# Predictions of a model fitted to DFT

Task: estimate the ML-r2SCAN+rVV10 result for rhombohedral Y8Ge3PTe4 in R-3m.
Answer: unscreened free-carrier plasma energy ħω_p 2.71 eV

Q: What does ML-r²SCAN give for orthorhombic BaZr3Ge2O11 in F222?
A: The Debye sound velocity v_D is 3.55 km/s.